Hg0.1875Zn0.8125S0.375Te0.625/InP on InAs(001); ML-HSE06 + spin-orbit coupling (remark: this method failed a lab check); ΔEc (InP relative to Hg0.1875Zn0.8125S0.375Te0.625) -0.28 eV
Al0.3125Ga0.6875As0.875Sb0.125/In0.1875Al0.8125As0.125Sb0.875 on Al0.4375Ga0.5625P(110); ML-HSE06 + spin-orbit coupling (remark: this method failed a lab check); ΔEc (In0.1875Al0.8125As0.125Sb0.875 relative to Al0.3125Ga0.6875As0.875Sb0.125) -0.48 eV
MgPd3Te2 [Pnma]; ML-r2SCAN; heat of formation -0.52 eV/atom
a-Hf0.8Ga0.2O1.9 in contact with single-layer WSe2; ML-r2SCAN with hybrid band edges (remark: a learned potential made the glass; this method failed a lab check); CBO (Hf0.8Ga0.2O1.9 relative to WSe2) 1.29 eV
single-layer ZrS3/Pd (110) interface; ML-r2SCAN+rVV10; rigid work of separation 2.25 J m⁻²
Fe(110) on Y2SiO5(−111) (X2 oxyorthosilicate structure); ML-r2SCAN+rVV10 with HSE06 band edges; n-SBH 2.68 eV
BaMg2As2 (10-14) surface [P-3m1, #164]; ML-r2SCAN+rVV10; IP 3.87 eV
amorphous Ga52In48 oxide; ML-r2SCAN (remark: a learned potential made the glass); static relative permittivity εr 13.8